Estimates, from a fitted model

For each compound: ML-estimated band gap [electron volts]; ML-estimated thermal conductivity [W/(m K)]; ML-estimated enthalpy of formation [eV/at.]; ML-estimated θ_D [kelvins]
HfS$_{1.9}$Te$_{0.1}$: 1.47 4.5 -1.73 230
Ni$_5$Bi$_3$P$_3$Pd$_2$O$_{21}$: 2.27 2.1 -1.62 373
Li0.3Cu1.7HgGeS4: 1.48 1.2 -0.45 265
Nd$_3$S(ClO$_2$)$_3$ (space group P6$_3$/m): 5.38 1.5 -3.00 325
RbBi$_{0.6}$Au$_{0.4}$O$_2$ (space group Cmcm): 2.18 1.1 -1.24 182
Al$_{0.9}$In$_{0.1}$N: 4.96 19 -1.47 820
Sr$_2$GeSe$_2$S$_2$: 2.65 1.1 -1.58 234
Yb$_3$Pr$_3$N$_4$O$_{19}$: 3.35 2.1 -2.19 337